Approximate values: calculated results with some random noise added.

With approximate PBE0, the acceptor level (0/-1) above E$_{v}$ for a La–vacancy defect pair (La$_{\mathrm{Hf}}$–V$_{\mathrm{O}}$) in baddeleyite-type HfO$_{2}$ is 4.8 eV.
When a F–Sn defect pair (F$_{\mathrm{O}}$–Sn$_{\mathrm{Si}}$) in low quartz (SiO$_{2}$) (remark: the host may rearrange around F_O(0)) is treated with approximate DFT-HSE06, the pair binding energy (neutral pair from neutral constituents, > 0 is attractive) is about 2.43 eV.
Modelling an InP/In$_{x}$Al$_{1-x}$As (x = 0.4375) heterostructure on In$_{0.4375}$Al$_{0.5625}$As(110) with approximate HSE06 + SOC, one finds that the CBM of In$_{0.4375}$Al$_{0.5625}$As relative to InP is 0.25 eV.
The short answer is that the approximate r2SCAN+rVV10 with HSE06 band edges electron barrier height for Pm-3m Ti3AlN(110) on Pnma CaSnO3(001) (remark: this method failed a lab check: a barrier's change between two metals on one substrate) is -0.35 eV.
Note that the approximate DFT-HSE06 pair binding energy (Fermi level in the middle of the gap, > 0 is attractive) for an Al–F defect pair (Al$_{\mathrm{Zr}}$–F$_{\mathrm{O}}$) in Hf1 O4 Zr1 (Pc, monoclinic, ordered alloy) is about 0.6 eV.
For interstitial H next to interstitial O in 4H-SiC (P63mc) (remark: at or just beyond a band edge in HSE06), approximate DFT-r2SCAN gives the transition level (-1/-3) above E$_{v}$ as about 3.0 eV.
Property: bulk-to-interface segregation energy ΔE$_{seg}$ (GaAs bulk reference); system: substitutional Te on the As site at the AlAs/GaAs(001) interface (2D concentration of 0.78×10¹⁴ atoms per cm²); approximate DFT-r2SCAN value: about 0.07 eV.
For Sb on Ge's site next to Sb on Ge's site in diamond-cubic Ge (Fd-3m), the approximate DFT-HSE06 pair binding energy (neutral pair from neutral constituents, > 0 is attractive) is about 0.1 eV.
The value we adopt for the approximate DFT-r2SCAN relative energy of the most stable configuration found at 3.74 Å separation (q = 0, closest pair set to zero) of a Cd–O defect pair (Cd$_{\mathrm{Ga}}$–O$_{\mathrm{N}}$) in hexagonal GaN is about 0.67 eV.
For a system consisting of Ga on Zr's site next to N on O's site in monoclinic ZrO2 (P21/c), the approximate DFT-HSE06 metastable donor level (+1/0) below E$_{c}$ is 2.91 eV.
System: interfacial O_i in Si$_{0.75}$Ge$_{0.25}$/Si(110) (2D concentration of 0.6×10¹⁴ atoms per cm²) (remark: the alloy is an ordered stand-in); functional: approximate DFT-r2SCAN; change in the band offsets of Si$_{0.75}$Ge$_{0.25}$ relative to Si: about 0.0 eV.
We consider W migration by the interstitial mechanism in AlN (P63mc, wurtzite, charge +2, unpaired electrons: 2), for which the approximate DFT-r2SCAN 2D migration barrier in the (0 0 1) plane is about 1.77 eV.
If you need the donor level (+1/0) above E$_{v}$ for a P–vacancy defect pair (P$_{\mathrm{Si}}$–V$_{\mathrm{C}}$) in 4H-SiC, approximate DFT-r2SCAN gives 1.8 eV.
